Properties predicted by machine learning (not first-principles results):

ML-HSE06 gives amorphous Si47Sc35Y18 oxynitride with 9% N (remark: a learned potential made the glass) a predicted bandgap with tail states of 4.8 eV.
ML-HSE06 predicts that amorphous silicon yttrium tantalum oxide (Y/(Si+Y+Ta) = 0.36, Ta/(Si+Y+Ta) = 0.08) (remark: a learned potential made the glass) has a predicted bandgap with tail states of 5.5 eV.
ML-r2SCAN gives a-GeON (35.8 at.% Ge, 49.4 at.% O and 14.8 at.% N) (remark: a learned potential made the glass) a predicted bandgap with tail states of 2.7 eV.
ML-HSE06 predicts that amorphous aluminum silicon titanium oxide (Si/(Al+Si+Ti) = 0.35, Ti/(Al+Si+Ti) = 0.07) (remark: a learned potential made the glass) has a predicted bandgap with tail states of 4.6 eV.
ML-r²SCAN+D3 gives a-Ga–Ge–Te (7 at.% Ga, 3 at.% Ge and 90 at.% Te) (remark: a learned potential made the glass) a predicted E_g excluding tail states of 0.9 eV.
ML-r²SCAN+D3 predicts that amorphous As28Se48Te24 (remark: a learned potential made the glass) has a predicted E_g excluding tail states of 1.3 eV.
ML-HSE06 predicts that a-As–Sb–S (13 at.% As, 52 at.% Sb and 35 at.% S) (remark: a learned potential made the glass) has a predicted E_g excluding tail states of 1.5 eV.
ML-r2SCAN gives a-SiYON (22.7 at.% Si, 17.1 at.% Y, 38.5 at.% O and 21.7 at.% N) (remark: a learned potential made the glass) a predicted bandgap with tail states of 3.5 eV.